Estimates, from a fitted model

Columns: ML-estimated band gap [eV]; ML-estimated atomic volume [Å^3]; ML-estimated melting point T_m [K]; ML-estimated dielectric constant; ML-estimated total thermal conductivity [W/mK]
La0.1Tm0.9TaO4, 4.87 12.26 2180 17.9 2.43
Cu12Ge17(B4O29)2, 3.49 11.15 1446 7.4 5.4
WO0.75Se1.25, 1.39 17.41 1588 14.3 15.8
Sr0.5Mn0.001ClI1.499, 2.12 37.6 549 6.6 0.63
orthorhombic Ba0.85Zn0.15BiSe3 [#19], 1.01 29.9 1127 30.4 0.425
AuKS2, 1.72 24.8 865 10.2 1.21
AgAsO2, 2.87 14.91 809 11.6 1.17
SnCd9Cs6Ge6S26, 2.95 27.7 1096 8.7 0.79
tetragonal CuBi0.97Ta0.03SO [#129], 1.12 16.30 1230 101 0.91
Cd0.8In2.06Ga0.04Ag0.1Te4, 1.05 34.4 1015 12.4 1.03
CdLiCO3F, 5.45 11.69 1168 11.0 2.11
Zn0.95Hg0.05Se, 2.28 22.9 1635 9.4 4.89
Cr2WO9, 1.73 14.68 676 8.9 3.58
Zn0.8Cu0.2H8As2O10 [P21/c], 3.75 9.74 674 6.0 2.26
AgLi2PO4, 4.15 11.08 1141 7.5 1.68
Zn0.83Mn0.17Ga2Se4, 2.41 24.1 1330 10.0 2.98